These calculated values have been blurred a little, so none is exact

approximate HSE06 gives Ta substituting for Sn beside N substituting for O in rutile SnO2 an energy of the +1/0 transition above the valence band top of 1.9 eV. approximate HSE06 predicts that a complex of La replacing a Hf atom and Lu at a Hf site in baddeleyite-type HfO2 (remark: the host may rearrange around La_Hf–Lu_Hf(0)) has an energy of the 0/-2 transition above the valence band top of 1.44 eV. approximate HSE06 gives an interstitial O atom and a single Sn atom replacing In side by side in bixbyite In2O3 an energy of the +2/+1 transition above the valence band top of 0.52 eV. approximate HSE06 predicts that a complex of F substituting for O and a missing O atom in monoclinic ZrO2 (P21/c) has a (+3/+2) level measured from the valence band maximum of 3.36 eV. approximate HSE06 gives N on Te's site next to N on Te's site in ZnTe (F-43m) (remark: the host may rearrange around N_Te–N_Te(+2)) a location of ε(+2/-2) above the valence band edge of 0.86 eV. approximate HSE06 predicts that F on O's site next to a vacancy of Zr in zircon (ZrSiO4) (remark: the host may rearrange around F_O–v_Zr(+1)) has a +1/-1 ionization level above the VBM of 1.97 eV.